{"compound": "C10H6F3VO2S", "space_group": "P-1", "method": "ML-r²SCAN+rVV10", "effective mass of holes [m_0]": 13.3}
{"compound": "monoclinic Ag8Pb2Sn", "space_group": "Cm, monoclinic", "method": "ML-r²SCAN", "predicted energy gap [eV]": 0.00}